At the ML-r2SCAN level, a neutral V vacancy in Sc5VO6 (C2/m) (V-rich) shows a formation energy of 0.4 eV.
According to ML-r2SCAN, cubic MgMnCr₄Se₈ (#216) has a high-frequency dielectric constant ε_∞ of 9.